Surrogate-model predictions

With ML-r²SCAN+rVV10, we obtain for Ru (10-11) [P6_3/mmc]/CuGaSe2 (101) [I-42d] (remark: this method failed a lab check: work of separation) an ideal work of separation (W_sep) of 2.32 J/m^2.
With ML-r²SCAN+rVV10, we obtain for MoO2 (001) [P4_2/mnm]/LaNi2 (110) [Fd-3m] an ideal work of separation (W_sep) of 2.35 J/m^2.
With ML-r²SCAN+rVV10, we obtain for Ru5Si3 (010) [Pbam]/Bi2SiO5 (110) [Cmc2_1] (remark: this method failed a lab check: work of separation) an ideal work of separation (W_sep) of 2.29 J/m^2.
With ML-r²SCAN+rVV10, we obtain for La(001) on BaO-ended BaZrO3(001) (cubic perovskite structure) (remark: this method failed a lab check: a work of adhesion's change between two substrates) a separation work of 1.09 J/m^2.
Calculations on YRh2 (100) [Fd-3m]/CdCN2 (01-12) [R-3m] with ML-r²SCAN+rVV10 (remark: this method failed a lab check: work of separation) yield an ideal work of separation (W_sep) of 1.62 J/m^2.
With ML-r²SCAN+rVV10, we obtain for AlGaAs2 (100) [P-4m2] [zincblende (110)]/Ag3PS4 (100) [Pmn2_1] an ideal work of separation (W_sep) of 0.56 J/m^2.
With ML-r²SCAN+rVV10, we obtain for Fm-3m HfN(100) on Pm-3m CoGa(110) an ideal work of separation (W_sep) of 2.67 J/m^2.
Calculations on ZrB2 (0001) [P6/mmm]/BeTe (111)B [F-43m] with ML-r²SCAN+rVV10 (remark: this method failed a lab check: work of separation) yield an ideal work of separation (W_sep) of 1.95 J/m^2.